Formula; Symmetry; Case; Method; Formation enthalpy [eV]
Ba20Ga5Ir7N44; Pm, No. 6; neutral vacancy on the barium sublattice, Ba-rich limit; ML-r²SCAN; 4.04
Sr3Pt2In2; Pbcm, No. 57; neutral vacancy on the indium sublattice, In-rich limit; ML-r²SCAN; 1.63
CaAlZn; P-62m, No. 189; neutral vacancy on the zinc sublattice, Zn-rich limit; ML-r²SCAN; 1.10
LuAgS2O8; C2/m; neutral O vacancy, O-rich; ML-r²SCAN; 2.60
MgFeGe; Pnnm, No. 58; neutral vacancy on the germanium sublattice, Ge-rich limit; ML-r²SCAN; 2.04
Ag2Pt2Cu15; R-3m, No. 166; neutral vacancy on the copper sublattice, Cu-rich limit; ML-r²SCAN; 0.92
CdSn3Se4; Fmmm; neutral Sn vacancy, Sn-rich; ML-r2SCAN+rVV10; 0.21
Tl32TeSe7Cl16; I-42d, No. 122; neutral vacancy on the chlorine sublattice, Cl-rich limit; ML-r2SCAN+rVV10; 3.16
Te5IrPtS5; Cmcm, No. 63; neutral vacancy on the tellurium sublattice, Te-rich limit; ML-r2SCAN+rVV10; 0.71
W2MoTe4; P-1; neutral Te vacancy, Te-rich; ML-r2SCAN+rVV10; 2.69
Cd2RuO4; P2_1/c, No. 14; neutral vacancy on the oxygen sublattice, O-rich limit; ML-r²SCAN; 3.11
Ra12V4O19; C2/m, No. 12; neutral vacancy on the oxygen sublattice, O-rich limit; ML-r²SCAN; 5.55